{"formula": "RhNi3Ge4", "sg": "Pm, monoclinic", "xc": "ML-r²SCAN", "estimated band gap [eV]": 0.00}
{"formula": "Sr26ZnO27", "sg": "Fm-3m", "xc": "ML-r²SCAN0", "estimated band gap [eV]": 5.88}
{"formula": "Ti3GeN2", "sg": "Immm, orthorhombic", "xc": "ML-revTPSS", "estimated band gap [eV]": 0.00}
{"formula": "NaTi17P3Cu14O10", "sg": "P-3m1, trigonal", "xc": "ML-r²SCAN", "estimated band gap [eV]": 0.00}
{"formula": "CuLaTeS", "sg": "R-3m, rhombohedral", "xc": "ML-r²SCAN+rVV10", "estimated band gap [eV]": 1.28}
{"formula": "Pt3In2MgY2Cs2", "sg": "F-43m, cubic", "xc": "ML-r²SCAN+rVV10", "estimated band gap [eV]": 0.00}
{"formula": "Ca3Li4Na2Si3", "sg": "Pc, monoclinic", "xc": "ML-r²SCAN", "estimated band gap [eV]": 0.42}
{"formula": "LiMg2As2AlTe5", "sg": "Cmcm, orthorhombic", "xc": "ML-r²SCAN+rVV10", "estimated band gap [eV]": 0.55}
{"formula": "La4Mn2Ni2Ag4Au3", "sg": "Amm2", "xc": "ML-r²SCAN", "estimated band gap [eV]": 0.00}
{"formula": "In3AgP2Se2", "sg": "P-4m2, tetragonal", "xc": "ML-r²SCAN", "estimated band gap [eV]": 0.45}
{"formula": "Ge3SiSe5", "sg": "P-3, trigonal", "xc": "ML-r²SCAN+rVV10", "estimated band gap [eV]": 0.78}
{"formula": "LaYSc8Sb5P5", "sg": "I41/a", "xc": "ML-r²SCAN", "estimated band gap [eV]": 0.00}
{"formula": "C12F14I6B2Pu", "sg": "P-1, triclinic", "xc": "ML-r²SCAN+rVV10", "estimated band gap [eV]": 0.91}
{"formula": "Ru3Co4", "sg": "I4/mmm, tetragonal", "xc": "ML-r²SCAN", "estimated band gap [eV]": 0.00}
{"formula": "Al2Mn9Sc2O26", "sg": "P321, trigonal", "xc": "ML-r²SCAN+U+rVV10", "estimated band gap [eV]": 0.00}
{"formula": "CuInHfTe2Se", "sg": "Cmcm", "xc": "ML-TASK", "estimated band gap [eV]": 0.47}